Surrogate-model predictions for materials that may not exist (not calculations)

Dy₃MnGa₃Co₂ (space group #189) by ML-r2SCAN (remark: 4f levels left out) -> predicted band gap Eg 0.00 eV
Mg4Sc8Si3GeN16 (space group C2/c) by ML-r2SCAN -> predicted band gap Eg 1.66 eV
Nb₆Mn₆BeGe₅ (space group #189) by ML-r2SCAN+rVV10 -> predicted band gap Eg 0.00 eV
CrSe₅ (space group #65) by ML-r2SCAN+rVV10 -> predicted band gap Eg 0.00 eV